* C18H20CuF4O6 [No. 2]: ML-r2SCAN+rVV10 shifted to the HSE06 gap refractive index n (λ → ∞) 1.63
* Ba2Sr3Be5Te10 [I-42d]: ML-r2SCAN average phonon frequency 163 cm-1
* SrIrSiAl5 [Imm2]: ML-r2SCAN cohesion energy calculated with SO coupling 4.42 eV/atom
* Ti4BePN2 [P-6m2]: ML-r2SCAN atomisation energy per atom 5.76 eV/atom